Estimates, from a fitted model

Columns: ML-estimated volume per atom V₀ [Å³]; ML-estimated ΔH_f [eV per atom]; ML-estimated highest Γ-point phonon frequency [cm⁻¹]
Fe3PtN | 11.67 -0.19 566
FeAs₆ | 18.63 -0.12 311
Cu₂Sc₂Ca₃S₂O₅ | 14.32 -2.74 640
NiBr₂O₆ | 13.97 -0.25 911
Nd₃La₅Na₁₆As₁₂ | 25.3 -0.94 230
Si₃AlO | 16.11 -0.76 586
Fe₂La₂C₃ | 15.41 -0.34 835
Re₂MgH₈O₁₂ | 11.20 -1.41 2632